# Approximate values from a learned model for real and hypothetical materials

Calculations on sodium cuprate(III) (C2/m, No. 12) with ML-r2SCAN+U and HSE06 yield a frequency of the strongest IR mode of 618 1/cm. Calculations on manganese gallium yttrium oxide (Mn2GaY3O8) (R-3m, No. 166) with ML-r2SCAN and PBEsol+U yield a frequency of the strongest IR mode of 292 1/cm. Calculations on Br3 Cl4 K1 Mo3 (P-31c, No. 163) with ML-r2SCAN+U+rVV10 and r2SCAN+U yield a frequency of the strongest IR mode of 293 1/cm. Calculations on Al3 Ba2 Ga6 P3 Se13 (C2, No. 5) with ML-r2SCAN+rVV10 and r2SCAN yield a frequency of the strongest IR mode of 359 1/cm. With ML-r2SCAN+rVV10 and r2SCAN, we obtain for thallium samarium telluride (TlSmTe2) (R-3m, No. 166) a frequency of the strongest IR mode of 105 1/cm. With ML-r²SCAN, we obtain for Br1 Li1 Ni1 O6 (P312, No. 149) a frequency of the strongest IR mode of 558 1/cm. With ML-r²SCAN, we obtain for I4 O12 Pu1 (P42/n, No. 86) a frequency of the strongest IR mode of 696 1/cm. Calculations on Pb2Na2GeO4 (P-1) with ML-r²SCAN yield a frequency of the strongest IR mode of 654 1/cm. With ML-r2SCAN+rVV10 and r2SCAN, we obtain for In1 Sb3 Se6 (R3m, No. 160) a frequency of the strongest IR mode of 73 1/cm. Calculations on Fe3Ag6Sb3Te4S8 (P-1) with ML-r²SCAN yield a frequency of the strongest IR mode of 291 1/cm. With ML-r²SCAN, we obtain for potassium lithium beryllium chloride (KLiBeCl4) (P21/m, No. 11) a frequency of the strongest IR mode of 548 1/cm. With ML-r²SCAN, we obtain for lithium lutetium oxide (LiLuO2) (Pnma, No. 62) a frequency of the strongest IR mode of 287 1/cm.